Estimates for ideal, clean interfaces

| Compound | Method | Work of separation (WoS) [J m-2] |
|---|---|---|
| Mo3Si(110) (Pm-3n)/LiPd(10-11) (P-6m2) | surrogate r2SCAN+rVV10 | 2.96 |